Estimates from a network trained on simulations (not simulated directly).

Within ML-HSE06+SOC, the junction between Al and Si1−xGex (x = 0.40625) on Ge(110) (remark: this method failed a lab check) is found to have an electron barrier from the first layer into the second of -0.13 eV.
Within ML-HSE06+SOC, the junction between In0.5Al0.5As0.3125P0.6875 and ZnSe on GaAs(110) (remark: this method failed a lab check) is found to have an electron barrier from the first layer into the second of -0.09 eV.
Within ML-RPBE, the (105) surface of sodium zirconium sulfide (NaZr2S3) (space group Immm, No. 71) is found to have a work function of 2.86 eV.
Within ML-r2SCAN with hybrid band edges, single-layer WS2 covered by amorphous Ca0.7Si0.3O1.3 (remark: a learned potential made the glass; this method failed a lab check) is found to have an electron barrier of 3.19 eV.
Within ML-r2SCAN meta-GGA, BaSrAl2Zn (space group Pm) is found to have a formation energy of -0.24 eV/atom.
Within ML-HSE06 hybrid DFT, amorphous Si90Al10 oxynitride with 19% N (remark: a learned potential made the glass) is found to have a predicted gap with tail states of 5.09 eV.
Within ML-r2SCAN meta-GGA, Ir5Rh2Pd (space group I4/mmm) is found to have a predicted band gap of 0.00 eV.
Within ML-r2SCAN+rVV10, Ni4SbAsS4 (space group P63/mmc, No. 194) is found to have a plasma frequency of 2.96 eV.